{"compound": "Sr₃Sc₂Ga₃Ni₉Pd₄", "space_group": "Cmmm", "method": "ML-r2SCAN", "bare conduction-electron plasma energy Ep [eV]": 3.0}
{"compound": "BaZnC (barium zinc carbide)", "space_group": "C2/m", "method": "ML-r2SCAN", "bare conduction-electron plasma energy Ep [eV]": 3.6}